Surrogate-model predictions for known or invented materials

| Compound | Symmetry | Theory | Result |
|---|---|---|---|
| CaPd2Si2 (calcium palladium silicide) | I4/mmm, no. 139 | ML-DFT (r2SCAN) | 11 component of the elastic stiffness tensor in Voigt notation 177 GPa |
| Sr3CaCu4Ge4As8 | P2/m, no. 10 | ML-r2SCAN+rVV10 | abs. cross section per particle volume (small sphere in water, 400–700 nm) 9.4 μm²/μm³ |
| MgCa4O4Br6 | P1 | ML-r2SCAN+U shifted to the HSE06 gap | index of refraction n for 589 nm light 1.82 |
| Ag47InS24 (silver indium sulfide) | Amm2, no. 38 | ML-DFT (r2SCAN) | (e31,f²/ε)_max 0.87 GPa |
| intermetallic YbNi4Ca | F-43m, no. 216 | ML-DFT (r2SCAN) | mean atomic volume 14.7 A^3/atom |
| Cs3AcNb2O8 | P-3m1 | ML-DFT (r2SCAN) | Young modulus 37.7 GPa |
| Ta8CN2 | C2/m, no. 12 | ML-DFT (r2SCAN) | abs. cross section per particle volume (small sphere in water, 700–1350 nm) 4.71 μm²/μm³ |
| CoMnS2 (cobalt manganese sulfide) | P-4m2, no. 115 | ML-r2SCAN+U+rVV10 and HSE06 | maximum longitudinal piezoelectric coefficient e33* 0.32 C/m² |